Within ML-r²SCAN+rVV10, C7H11N3O3 (space group P-1) is found to have an effective mass of electrons of 6.3 m0.
C14H12MnN2O6 (space group P2_1/c) was studied in ML-r²SCAN+rVV10, where its effective mass of electrons equals 6.4 m0.
Within ML-r²SCAN+rVV10, Fr2TaSBr5 (space group I4mm) is found to have an effective mass of electrons of 1.58 m0.
Within ML-r²SCAN+rVV10, K8BaSr7Sb8 (space group P-1) is found to have an effective mass of electrons of 0.34 m0.
Within ML-r²SCAN+rVV10, HgTe2O2F10 (space group C2/c) is found to have an effective mass of electrons of 0.74 m0.
W2As3TeSe3 (space group P312) was studied in ML-r²SCAN+rVV10, where its effective mass of electrons equals 0.62 m0.
Ba9Ca17MnO27 (space group P3m1) was studied in ML-DFT-r2SCAN, where its effective mass of electrons equals 0.87 m0.
Within ML-DFT-r2SCAN, Ba2MgZrS5 (space group Cmc2_1) is found to have an effective mass of electrons of 0.68 m0.
Within ML-r²SCAN+U, Ba2ZnSi2O7 (space group P-421m) is found to have an effective mass of electrons of 0.45 m0.
Rb2ScGaBr6 (space group P1) was studied in ML-r²SCAN+rVV10, where its effective mass of electrons equals 3.6 m0.
CsRb3Ag2Bi2 (space group Pm) was studied in ML-r²SCAN+rVV10, where its effective mass of electrons equals 0.29 m0.
Within ML-r²SCAN+rVV10, RbLi2Te3P3 (space group I4/m) is found to have an effective mass of electrons of 0.43 m0.
Within ML-DFT-r2SCAN, Ca2TaN3 (space group C2/c) is found to have an effective mass of electrons of 0.95 m0.
Within ML-r²SCAN+rVV10, CsSb4O6I (space group P6/mmm) is found to have an effective mass of electrons of 0.57 m0.
Within ML-DFT-r2SCAN, BaY2ZnO5 (space group Immm) is found to have an effective mass of electrons of 0.74 m0.
CoAs3O8 (space group P1) was studied in ML-r²SCAN+U, where its effective mass of electrons equals 0.60 m0.
Mg3W2H18 (space group R-3c) was studied in ML-DFT-r2SCAN, where its effective mass of electrons equals 1.35 m0.
Within ML-r²SCAN+rVV10, without spin-orbit coupling, over all directions, AlBO3 (space group R-3c) is found to have an effective mass of electrons of 0.99 m0.
Within ML-DFT-r2SCAN, BaIn2HfF8 (space group P2/m) is found to have an effective mass of electrons of 0.72 m0.
Ni2ScAsO6 (space group R3) was studied in ML-r²SCAN+U, where its effective mass of electrons equals 1.94 m0.
Within ML-r²SCAN+rVV10, KSr3TlGa2Te10 (space group P4) is found to have an effective mass of electrons of 0.40 m0.
Ca4Rh2CeO9 (space group P31c) was studied in ML-DFT-r2SCAN, where its effective mass of electrons equals 38 m0.
Within ML-r²SCAN+rVV10, HoBiSe3 (space group R3m) is found to have an effective mass of electrons of 0.38 m0.
K3CeBi3S8 (space group Pccm) was studied in ML-r²SCAN+rVV10, where its effective mass of electrons equals 28 m0.